In addition, the ML-estimated highest Γ-point phonon frequency of Gd<sub>3</sub>SbI<sub>9</sub>Cl<sub>3</sub> is 220 cm⁻¹.
Pb<sub>6</sub>Li<sub>2</sub>Mn<sub>2</sub>Ru<sub>2</sub>O<sub>17</sub>'s ML-estimated average volume per atom is 12.76 Å³.